Machine-learning estimates, not calculations

Ni3Sn4 (001) deposited on CaAg (010)
functional: ML-r2SCAN+rVV10
work per unit area to separate the interface into two free surfaces: 1.61 J/m²

Ru (10-11) deposited on BaMg2P2 (0001)
functional: ML-r2SCAN+rVV10
remark: this method failed a lab check: work of separation
work per unit area to separate the interface into two free surfaces: 2.35 J/m²

Pd (111) deposited on Ta2N (10-10)
functional: ML-r2SCAN+rVV10
work per unit area to separate the interface into two free surfaces: 4.72 J/m²

Pb (111)/MoN-terminated MoN (11−20) interface
functional: ML-r2SCAN+rVV10
remark: this method has passed no lab check, and failed one on pairs that react
reversible work per unit area to separate the interface into two free surfaces: 1.73 J/m²